Machine-learning estimates, not calculations

Q: What does estimated r2SCAN+rVV10 give for a hexagonal PbI2(0001) [4H polytype]/monoclinic LuTaO4(010) junction?
A: The ideal work of separation is 0.3 J m-2.

Q: What does estimated r2SCAN+rVV10 give for P43212 ZnP2(001) on Ia-3 Sc2O3(100)?
A: The ideal work of separation is 0.9 J m-2.

Q: What does estimated r2SCAN+rVV10 give for a trigonal Ti3O(10-10)/rosiaite-type PbSb2O6(11-20) junction (remark: this method failed a lab check: work of separation)?
A: The ideal work of separation is 4.7 J m-2.

Task: estimate the estimated r2SCAN+rVV10 result for a D03 LaMg3(110)/hexagonal TaB2(10-12) junction.
Answer: ideal work of separation 2.9 J m-2

Q: What does estimated r2SCAN+rVV10 give for an orthorhombic Pd2B(110)/cubic PbTe(100) junction (remark: this method failed a lab check: work of separation)?
A: The ideal work of separation is 1.3 J m-2.

Task: estimate the estimated r2SCAN+rVV10 result for a monoclinic NbAs2(10-1)/wurtzite CuI(10-10) junction (remark: this method failed a lab check: work of separation).
Answer: ideal work of separation 0.6 J m-2

Q: What does estimated r2SCAN+rVV10 give for a TaN(11-20) [P-6m2]/orthorhombic SrCaSi(100) junction (remark: this method failed a lab check: work of separation)?
A: The ideal work of separation is 2.2 J m-2.

Q: What does estimated r2SCAN+rVV10 give for a cubic Ge(111)/rhombohedral La2GeI2(0001) junction?
A: The ideal work of separation is 0.3 J m-2.

Task: estimate the estimated r2SCAN+rVV10 result for a hexagonal NiAs(10-11)/orthorhombic PdGe(011) junction.
Answer: ideal work of separation 2 J m-2

Task: estimate the estimated r2SCAN+rVV10 result for a hexagonal MnBi(10-10)/half-Heusler NbFeSb(110) junction (remark: this method failed a lab check: work of separation).
Answer: ideal work of separation 2.2 J m-2

Task: estimate the estimated r2SCAN+rVV10 result for a L10 NbIr(101)/rhombohedral NaScO2(10-11) junction (remark: this method failed a lab check: work of separation).
Answer: ideal work of separation 1.4 J m-2

Task: estimate the estimated r2SCAN+rVV10 result for a cubic PrN(100)/cubic HfO2(110) junction.
Answer: ideal work of separation 1.3 J m-2